Rough figures, taken from calculations and perturbed at random.

For a system consisting of the O_As–V_Al center in zincblende aluminium arsenide, the approximate HSE (−/2−) CTL above the VBM is 0.55 eV.
Our approximate r²SCAN estimate of the (−/3−) CTL above the VBM for the Mg_Hf–H_i center in monoclinic hafnium zirconate (Pc, alloy in an ordered configuration) is 3.5 eV.
System: the Zr_Si–Zr_Si center in low quartz (silicon dioxide); functional: approximate PBE0; (+/0) CTL above the VBM: 1.39 eV.
What does approximate r²SCAN give for the (5+/3+) CTL above the VBM of C on O's site next to Zn on Ga's site in beta-Ga2O3 (C2/m) (remark: the host may rearrange around C_O–Zn_Ga(+5); C_O–Zn_Ga(+5) may not be converged)? 0.89 eV.
Applied to the B_Si–Sc_Si center in 4H-carborundum (remark: at or just beyond a band edge in HSE06), approximate HSE gives the (+/0) CTL above the VBM as about 0.15 eV.
The table lists the approximate PBE0 (0/2−) CTL above the VBM for the H_i–H_i center in h-boron nitride as 5.49 eV.
The predicted (2−/3−) CTL above the VBM for V_Ga in zincblende gallium(III) phosphide (remark: v_Ga can rearrange into a lower defect), using approximate r²SCAN, is 1.43 eV.
Question: For Al on Si's site next to La on Zr's site in ZrSiO4 (I41/amd), what is the (−/2−) CTL above the VBM in approximate r²SCAN? Answer: about 0.02 eV.
With approximate PBE0, the (0/−) CTL above the VBM for N_O in monoclinic indium gallium zinc oxide (P2/m, alloy in an ordered configuration) is 2.73 eV.
